# Neural-network predictions for possibly hypothetical materials (not calculations)

## ThCo2H6 [P6/mmm]
ML-r²SCAN results
predicted E$_{g}$: 0.0 eV

## trigonal O$_{3}$Pb$_{2}$Ti [P$\bar{3}$, trigonal]
ML-r2SCAN+U+rVV10 results
shear modulus G: 22 GPa

## rhombohedral MnNiO$_{3}$(2$\bar{1}$$\bar{1}$3) [R$\bar{3}$, rhombohedral]
ML-r2SCAN+U results
ionization potential (IP): 6.4 eV

## tetragonal Mn$_{4}$Rh$_{3}$(105) [I4/mmm, tetragonal]
ML-r²SCAN results
surface formation energy: 2.0 J/m2

## triclinic Hf$_{2}$Hg$_{3}$O$_{10}$SeTi$_{2}$ [P$\bar{1}$, triclinic]
ML-r2SCAN+rVV10 results
CBM effective mass: 0.7 m0

## K2SrSb2O7 [P21/c]
ML-r²SCAN results
CBM effective mass: 0.4 m0

## hexagonal Al$_{2}$Mo$_{2}$N$_{8}$Ta$_{3}$(0001) [P6$_{3}$/mmc, hexagonal]
ML-r²SCAN results
E$_{vac}$ − E$_{F}$: 4.8 eV

## Na2ZnGeS4 [Pmn21]
ML-DD-RSH-CAM with spin-orbit coupling results
predicted E$_{g}$: 4.3 eV

## BaMg2Sb2 [P-3m1], (0001) surface, from the bulk band edges
ML-HSE results
ionization potential (IP): 4.2 eV

## C16H12Br2CuN4 [C2/c]
ML-r2SCAN+rVV10 results
shear modulus G: 6 GPa

## tetragonal CuInSe$_{2}$ [I$\bar{4}$2d, tetragonal], $\mathrm{Mg_{Cu}}$ center, under the most favorable growth conditions for the defect
ML-r2SCAN with HSE06 band edges results
remark: further charges may be stable
formation energy (E$_{F}$ = E$_{g}$/2): 0.0 eV

## amorphous SiO2/HfO2 with an oxide layer of 75% Ra and 25% Ba
ML-r²SCAN results
remark: a learned potential made the glass; this method failed a lab check; the HfO2 is largely crystalline
shift in threshold voltage: -1.22 V

## 1L MoS$_{2}$/In(001) interface
ML-r2SCAN+rVV10 results
unrelaxed work of separation W$_{sep}$: 0.4 J/m2

## PbFCl-type LaSF(001)/cubic SrTiO$_{3}$(100) stack
ML-r2SCAN+rVV10 results
remark: this method failed a lab check
W$_{sep}$: 0.9 J/m2

## hexagonal MgNa$_{2}$Sn [P6$_{3}$/mmc, hexagonal]
ML-r²SCAN results
static dielectric constant κ: 21

## rhombohedral Cd$_{4}$Te$_{5}$Zn [R3m, rhombohedral], $\mathrm{Ni_{Cd}}$ center, under the most favorable growth conditions for the defect
ML-r2SCAN+rVV10 with HSE06 band edges results
remark: further charges may be stable
formation energy (E$_{F}$ = E$_{g}$/2): 0.7 eV

## TlBiSe2 [R-3m], neutral Se vacancy, Se-rich
ML-r²SCAN results
formation energy E$_{f}$: 2.0 eV

## tetragonal Fe$_{2}$B(101)/hexagonal Ru(10$\bar{1}$1) stack, coincidence cell 3
ML-r2SCAN+rVV10 results
remark: this method failed a lab check
W$_{sep}$: 5.2 J/m2

## rhombohedral Bi [R$\bar{3}$m, rhombohedral], Ag at infinite dilution
ML-r2SCAN+rVV10 results
solution energy relative to the elemental solute: 1.1 eV

## monoclinic SbScSe$_{3}$ [P2$_{1}$/m, monoclinic], $\mathrm{Zn_{Sb}}$ center
ML-r2SCAN+rVV10 with HSE06 band edges results
remark: further charges may be stable
charge-state transition level (-/0) referenced to the VBM: 0.0 eV

## Er2Ca3Zn2 [C2/m]
ML-r²SCAN results
remark: 4f levels left out
predicted E$_{g}$: 0.0 eV

## TaNb3Cr8B2C6 [Cmcm]
ML-r²SCAN results
plasma frequency ω$_{p}$: 2.1 eV

## tetragonal Br$_{2}$LiNa [I$\bar{4}$2d, tetragonal]
ML-r²SCAN results
electronic contribution to the dielectric constant from r2SCAN: 2.5

## monoclinic Br$_{6}$GdRb$_{3}$ [C2, monoclinic]
ML-r2SCAN+rVV10 results
remark: without LO-TO splitting
highest Γ-point phonon frequency: 174 cm-1

## monoclinic CsNiO$_{6}$U [P2$_{1}$/m, monoclinic]
ML-r2SCAN+U results
formation energy from the elements: -2.1 eV atom⁻¹

## Cr(110) on SiC(11−20) (4H structure)
ML-r2SCAN+rVV10 with HSE06 band edges results
n-type Schottky barrier height: 1.3 eV

## Cs2LiTcO4 [P-4]
ML-r²SCAN results
hole mass: 13 m0

## Ir$_{3}$Zn gate on ZrO$_{2}$
ML-r²SCAN results
remark: a learned potential made the glass
unrelaxed work of separation: 1.8 J/m2

## monolayer GeS on Ga(010)
ML-r2SCAN+rVV10 with HSE06 band edges results
remark: this method failed a lab check
n-type Schottky barrier height: 1.0 eV

## orthorhombic Na$_{3}$PSe$_{4}$ [Cmc2$_{1}$, orthorhombic]
ML-r²SCAN results
static dielectric constant κ: 10

## monoclinic Au$_{15}$Ir$_{24}$La$_{2}$Sb$_{4}$Ta$_{7}$(20$\bar{1}$) [Cm, monoclinic]
ML-r²SCAN results
E$_{vac}$ − E$_{F}$: 4.6 eV

## B-Si-Al-O-N glass (cation ratio B:Si:Al = 60:21:19, N/(N+O) = 0.1)
ML-r2SCAN+rVV10 results
remark: a learned potential made the glass
energy of formation ΔE$_{f}$: -2.5 eV atom⁻¹